Machine-learning estimates, not calculations

| Crystal | Theory | Remark | Ideal work of separation (W_sep) [J m-2] |
|---|---|---|---|
| CrB (010)/NiB (010) junction | ML-predicted r²SCAN+rVV10 | - | 5.81 |
| Hf₃AlN (021)/In₆S₇ (001) junction | ML-predicted r²SCAN+rVV10 | this method failed a lab check: work of separation | 2.5 |
| Fm-3m Ca(111) on Fm-3m KI(100) | ML-predicted r²SCAN+rVV10 | this method failed a lab check: work of separation | 0.22 |
| LaMg₃ (111)/LaMg₂ (111) junction | ML-predicted r²SCAN+rVV10 | - | 1.76 |
| Hf₅Si₃ (101̄0)/La₃TaO₇ (001) junction | ML-predicted r²SCAN+rVV10 | this method failed a lab check: work of separation | 1.97 |
| P-6m2 MoP(10-10) on Pca21 HfO2(100) | ML-predicted r²SCAN+rVV10 | this method failed a lab check: work of separation | 0.95 |
| CaHBr (001)/Li₂O (111) junction | ML-predicted r²SCAN+rVV10 | - | 0.21 |
| Ca₃WO₆ (001)/Tb₂O₂Te (101) junction | ML-predicted r²SCAN+rVV10 | - | 1.46 |